# Surrogate-model predictions for real and hypothetical materials (not simulated directly)

ML-DFT-r2SCAN run on I dissolved in Ru at 700 K finished: grain-boundary segregation free energy ΔG_seg = -1.42 eV